KGe$_{3}$Si (No. 99), (111) face by ML-RPBE -> adsorption energy of O by RPBE -0.66 eV
MgI$_{2}$ (magnesium iodide) (No. 166), (0001) face by ML-RPBE -> adsorption energy of O by RPBE 2.64 eV
Ni$_{3}$Pt$_{2}$ (No. 139), (211) face by ML-DFT (r2SCAN) -> adsorption energy of N by r2SCAN -0.16 eV
SrFe$_{7}$Ge$_{10}$Pt$_{4}$ (No. 121), (112) face by an ML model of the study of adsorption in HSE06 (starting from r²SCAN's structures) -> adsorption energy of H by HSE06 -0.62 eV
Ag2Sm2Ti3O10 (I4/mmm), (001) surface by an ML model of the study of adsorption in HSE06 (starting from r²SCAN's structures) -> adsorption energy of CO by HSE06 -0.66 eV
MgV$_{10}$Cu$_{7}$ (No. 164), (01$\bar{1}$1) face by ML-RPBE -> adsorption energy of COOH by RPBE -1.85 eV
Hf2S3Zn (P63/mmc), (10-10) surface by an ML model of the study of adsorption in HSE06+D4 (starting from r²SCAN's structures) -> adsorption energy of O by HSE06+D4 -2.51 eV
Ti2Pt3Cu3 (R32), (10-10) surface by ML-DFT (r2SCAN) -> adsorption energy of H by r2SCAN -0.69 eV
LuNbB$_{4}$ (No. 191), (0001) face by an ML model of the study of adsorption in HSE06+D4 (starting from r²SCAN's structures) -> adsorption energy of H by HSE06+D4 -1.41 eV
ZnSnN$_{2}$ (zinc tin nitride) (No. 33), (010) face by an ML model of the study of adsorption in HSE06 (starting from r²SCAN+rVV10's structures) -> adsorption energy of S by HSE06 -0.25 eV
CuCrS$_{2}$ (copper chromium disulfide) (No. 156), (10$\bar{1}$3) face by an ML model of the study of adsorption in HSE06 (starting from r²SCAN's structures) -> adsorption energy of S by HSE06 0.10 eV
Ca4Ru (I4/mmm), (001) surface by ML-BEEF-vdW, on RPBE's structures -> adsorption energy of O by BEEF-vdW -2.47 eV
RhPt$_{2}$ (No. 139), (110) face by ML-RPBE -> adsorption energy of O by RPBE 0.98 eV
ZrTi3N2 (Amm2), (010) surface by ML-RPBE -> adsorption energy of N by RPBE -1.92 eV
VAg$_{5}$ (No. 65), (131) face by ML-RPBE -> adsorption energy of OH by RPBE -0.51 eV
LiNiGa (Pnma), (101) surface by ML-RPBE -> adsorption energy of O by RPBE -0.63 eV
FeYBi$_{2}$ (No. 164), (10$\bar{1}$0) face by ML-DFT (r2SCAN) -> adsorption energy of H by r2SCAN -0.41 eV
V7ReTeMo3 (Fmm2), (113) surface by an ML model of the study of adsorption in HSE06 (starting from r²SCAN's structures) -> adsorption energy of H by HSE06 -1.16 eV
Hf$_{3}$Ni$_{2}$Ir$_{4}$RuPt$_{2}$ (No. 160), (10$\bar{1}$7) face by ML-RPBE -> adsorption energy of O by RPBE -0.87 eV
NbMo (No. 65), (010) face by ML-BEEF-vdW, on RPBE's structures -> adsorption energy of O by BEEF-vdW -2.03 eV
AuCAs (No. 10), (101) face by ML-DFT (r2SCAN) -> adsorption energy of O by r2SCAN 1.50 eV
Be$_{2}$In$_{2}$S$_{5}$ (No. 5), (51$\bar{1}$) face by ML-DFT (r2SCAN) -> adsorption energy of CO by r2SCAN -0.75 eV
CuAl$_{2}$S$_{4}$ (No. 121), (001) face by ML-RPBE -> adsorption energy of H by RPBE -0.13 eV
VPo$_{2}$ (No. 58), (110) face by ML-RPBE -> adsorption energy of OH by RPBE -0.18 eV
Hf$_{8}$ScNbCo$_{2}$N (No. 70), (117) face by ML-DFT (r2SCAN) -> adsorption energy of H2O by r2SCAN -1.15 eV
AcFePO (No. 129), (001) face by ML-DFT (r2SCAN) -> adsorption energy of H by r2SCAN -0.37 eV
CaIr$_{7}$ (No. 225), (110) face by an ML model of the study of adsorption in HSE06+D4 (starting from r²SCAN's structures) -> adsorption energy of OH by HSE06+D4 -0.74 eV
Al4B4Ir6Pt2Cl3 (Pmm2), (010) surface by an ML model of the study of adsorption in HSE06 (starting from r²SCAN's structures) -> adsorption energy of S by HSE06 0.63 eV
HfPdGe (No. 11), (212) face by ML-RPBE -> adsorption energy of O by RPBE -1.82 eV
ordered Co$_{4}$Ge$_{3}$Sb$_{0.5}$As$_{0.5}$ (No. 147), (11$\bar{2}$1) face by an ML model of the study of adsorption in HSE06+D4 (starting from r²SCAN's structures) -> adsorption energy of CO by HSE06+D4 -2.22 eV
PdIr$_2$In$_2$NdSr$_2$ (P1, triclinic), (1-31)-oriented surface by ML-RPBE -> adsorption energy of O by RPBE -0.93 eV
Ta$_{6}$Mn$_{5}$Ru (No. 71), (101) face by an ML model of the study of adsorption in HSE06 (starting from r²SCAN's structures) -> adsorption energy of CO by HSE06 -2.57 eV